pretty sure the ML-estimated enthalpy of formation of In8As2Se9 is -0.59 eV/atom
Furthermore, YZn$_{0.99}$Ga$_{0.01}$ exhibits an ML-estimated Debye temperature θ_D of 270 K.